Approximate values: calculated results with some random noise added.

Q: What is the approximate HSE06 metastable trap depth E_c − E_t (5+/4+) for the In–S complex (In_Hf–S_O) in monoclinic HfO₂ (#14) (remark: In_Hf–S_O(+5) can rearrange into a lower defect; In_Hf–S_O(+5) may not be converged; a level of In_Hf–S_O may be missing)? A: about 4.23 eV.
For the Ti–H complex (Ti_Hf–Hᵢ) in HfO₂ (#29), the approximate HSE06 metastable trap depth E_c − E_t (0/1-) is 1.36 eV.
In approximate HSE06, the metastable trap depth E_c − E_t (5+/4+) associated with the N–vacancy complex (N_O–Va_O) in rutile SnO₂ (#136) is about 3.1 eV.
Checked the approximate HSE06 metastable trap depth E_c − E_t (0/1-) for N on O's site next to Si on Al's site in α-Al2O3 (R-3c) and got about 0.44 eV.
Method: approximate HSE06; property: metastable trap depth E_c − E_t (0/1-); structure: the Al–N complex (Al_Sn–N_O) in rutile SnO₂ (#136) (remark: the host may rearrange around Al_Sn–N_O(0)); value: 1.9 eV.
Within the approximate HSE06 approximation, the metastable trap depth E_c − E_t (0/1-) for the F–N complex (F_O–N_O) in cubic Y₂O₃ (#206) takes the value about 0.2 eV.
The table lists the approximate HSE06 metastable trap depth E_c − E_t (1-/2-) for interstitial O (Oᵢ) in cubic Y₂O₃ as 3.6 eV.
The predicted metastable trap depth E_c − E_t (2-/3-) for the Zn–vacancy complex (Zn_Ga–Va_Ga) in β-Ga₂O₃ (#12) (remark: Zn_Ga–v_Ga(-3) may not be converged; Zn_Ga–v_Ga can rearrange into a lower defect), using approximate HSE06, is about 2.7 eV.
For the B–N complex (B_Mg–N_O) in periclase (MgO), we find the approximate HSE06 metastable trap depth E_c − E_t (2+/1+) to be about 5.2 eV.
The metastable trap depth E_c − E_t (0/1-) that approximate HSE06 assigns to the Al–N complex (Al_Ti–N_O) in anatase (TiO₂) (remark: the host may rearrange around Al_Ti–N_O(0)) is 1.87 eV.
Approximate HSE06 predicts the metastable trap depth E_c − E_t (3+/2+) for the C–La complex (C_O–La_Zr) in m-ZrO₂ to be 2.04 eV.
For the Zn–vacancy complex (Zn_Ga–Va_As) in CuAu-I ordered InGaAs₂ (an ordered alloy), approximate HSE06 gives the metastable trap depth E_c − E_t (2+/1+) as about 0.05 eV.
Property: metastable trap depth E_c − E_t (3+/2+); system: the Li–N complex (Li_Mg–N_O) in MgO (#225); approximate HSE06 value: 4.92 eV.
The approximate HSE06 functional places the metastable trap depth E_c − E_t (2+/1+) for the C–Sr complex (C_O–Sr_Zr) in monoclinic ZrO₂ at about 1.7 eV.
Using approximate HSE06, we find that the metastable trap depth E_c − E_t (0/1-) for the P–O complex (P_C–Oᵢ) in 4H-SiC is 2.26 eV.
System: Sn on Ga's site next to a vacancy of In in InGaZnO4 (P2/m, an ordered alloy) (remark: Sn_Ga–v_In(0) can rearrange into a lower defect; Sn_Ga–v_In(-1) can rearrange into a lower defect; Sn_Ga–v_In can rearrange into a lower defect); functional: approximate HSE06; metastable trap depth E_c − E_t (0/1-): 2.25 eV.
Within the approximate HSE06 approximation, the metastable trap depth E_c − E_t (1-/2-) for the C–Ti complex (C_O–Ti_Hf) in ferroelectric orthorhombic HfO₂ takes the value 3.1 eV.
For the La–H complex (La_Hf–Hᵢ) in HfSiO₄ (#141), approximate HSE06 gives the metastable trap depth E_c − E_t (1-/2-) as 3.5 eV.
